# Learned estimates of DFT results for possibly hypothetical materials

ML-r2SCAN+U run on GaV2(PO4)3 [R-3c] finished: stiffness coefficient c11 = 253 GPa
ML-r2SCAN run on RhS2O6F2 [P-1] finished: r2SCAN band gap before spin-orbit correction = 1.58 eV
ML-r2SCAN run on aluminum copper oxide Al2CuO4 [P4/ncc] finished: ΔE to next CB (same spin) = 0.00 eV
ML-r2SCAN run on Ba3Si2Po6 [P2] finished: vibrational zero-point energy = 19.5 meV per atom